Output of a DFT surrogate

Mg2PN3 (Cmcm) | ML-DFT-r2SCAN | band gap E_g neglecting spin-orbit coupling (r2SCAN): 3.86 eV
La2CaO4 (C2/m) | ML-DFT-r2SCAN | band gap E_g neglecting spin-orbit coupling (r2SCAN): 3.58 eV
Fe2CaF8 (Pnnm) | ML-DFT-r2SCAN | band gap E_g neglecting spin-orbit coupling (r2SCAN): 3.02 eV
Hg5CaTe6As2S14 (P-1) | ML-DFT-r2SCAN | band gap E_g neglecting spin-orbit coupling (r2SCAN): 1.56 eV
MgCu6La4S10 (P-1) | ML-DFT-r2SCAN | band gap E_g neglecting spin-orbit coupling (r2SCAN): 1.80 eV
WLi4O2S2 (P4/nbm) | ML-DFT-r2SCAN | band gap E_g neglecting spin-orbit coupling (r2SCAN): 0.92 eV
Rb2Sb4S7 (P21/c) | ML-DFT-r2SCAN | band gap E_g neglecting spin-orbit coupling (r2SCAN): 1.75 eV
AuCuRb2F6 (I4/mmm) | ML-DFT-r2SCAN | band gap E_g neglecting spin-orbit coupling (r2SCAN): 0.59 eV
TaAlSr4O8 (P21/c) | ML-DFT-r2SCAN | band gap E_g neglecting spin-orbit coupling (r2SCAN): 4.16 eV
CdCs4TeO6 (C2) | ML-DFT-r2SCAN | band gap E_g neglecting spin-orbit coupling (r2SCAN): 2.41 eV
alpha-Li3BN2 | ML-DFT-r2SCAN | band gap E_g neglecting spin-orbit coupling (r2SCAN): 3.95 eV
C15H12BrNO2 (C2) | ML-DFT-r2SCAN | band gap E_g neglecting spin-orbit coupling (r2SCAN): 3.30 eV